Machine-learning estimates (not first-principles results).

formula & method & remark & W_sep [J/m^2] \\
\hline
Pca21 ZrO2(100) on F-43m AlSb(110) & ML-r²SCAN+rVV10 & this method failed a lab check & 1.01 \\